{"formula": "NaTlSe2 (sodium thallium selenide)", "sg": "R-3, rhombohedral", "xc": "ML-r2SCAN+rVV10 shifted to the HSE06 gap", "static electronic birefringence": 0.137}